Surrogate-model predictions

ZrNi3(0001) (P63/mmc)/PrCd(111) (Pm-3m); estimated r²SCAN+rVV10; interface separation energy: 3.05 J m-2
ScGe(010) (Cmcm)/PdCu3(100) (Pm-3m); estimated r²SCAN+rVV10; interface separation energy: 2.81 J m-2